Estimated by a model fitted to DFT

With surrogate r²SCAN+rVV10, we obtain for NdZn(111) on a KCl(100) substrate (remark: this method failed a lab check: work of separation) a W_sep of 0.48 J/m².